# Learned estimates of DFT results for materials that may not exist (not simulated directly)

interface between W(110) and molybdite-type MoO3(100)
functional: ML-r2SCAN+rVV10 with HSE06 band edges
n-type barrier height: 0.3 eV

As3 Ir1 (No. 204), Ge substituting for As (GeAs)
functional: ML-HSE06 hybrid DFT
remark: further charges may be stable
transition level ε(1-/0) measured from the VBM: 0.0 eV